Machine-learning estimates, not calculations

| compound | theory | separation work [J/m^2] |
|---|---|---|
| film of cubic PrB6(111) on cubic SrHg(111) | ML-r2SCAN+rVV10 | 1.6 |
| film of L12 Ni3Si(110) on hexagonal Ta4AlC3(0001) | ML-r2SCAN+rVV10 | 5.1 |